Learned estimates of DFT results for known or invented materials (not first-principles results).

According to ML-r²SCAN with HSE06's shift, amorphous Ge10Si16Se74 (remark: a learned potential made the glass; this method failed a lab check) has a predicted Tauc gap of 1.81 eV.
According to ML-r²SCAN with HSE06's shift, a-Sb0.52Se0.38As0.1 (remark: a learned potential made the glass; this method failed a lab check) has a predicted Tauc gap of 0.58 eV.